ML estimates:

crystal	symmetry	case	functional	remark	result
Gd2Co2AlC	Immm	-	ML-DFT-r2SCAN	-	formation energy from the elements -0.34 eV atom⁻¹
ZnNiPt₃O₈	R3̄m, rhombohedral	-	ML-r2SCAN+U	-	bulk modulus B0 108 GPa
Ni₂ZrO₅	P1̄, triclinic	-	ML-r2SCAN+U	-	bulk modulus B0 169 GPa
Sr₂Pt₃Al₅	Ibam, orthorhombic	V_Sr (q = 0) defect, under strontium-rich conditions	ML-DFT-r2SCAN	-	formation energy 3.23 eV
BaCa₂TiPO₄F₈	C2/c, monoclinic	-	ML-DFT-r2SCAN	-	static dielectric constant ε0 9.0
Ba2Ca24Mg2In9Pt2	F-43m	-	ML-DFT-r2SCAN	-	unscreened plasma frequency 1.34 eV
BaCdSbF	P4/nmm	-	ML-DFT-r2SCAN	-	electronic contribution to the dielectric constant from r2SCAN 8.1
Cmcm DyCl3(021) on Pm-3m BaSnO3(100)	-	-	ML-r2SCAN+rVV10	this method failed a lab check	work of separation 0.44 J/m^2
LaAuO₃	Pbcm, orthorhombic	-	ML-r2SCAN+U	-	predicted bandgap 2.35 eV
Sr₂TiS₈O₂₈	P2₁/c, monoclinic	(101̄) surface plane, from the bulk band edges	ML-DFT-HSE06	-	ionization potential (IP) 9.94 eV
Ti2Al2C3	P-3m1	-	ML-DFT-r2SCAN	-	predicted bandgap 0.00 eV
Ca₄Mg₆Ga₅N₅O₁₀	Pm, monoclinic	-	ML-r2SCAN+rVV10	-	shear modulus G 82 GPa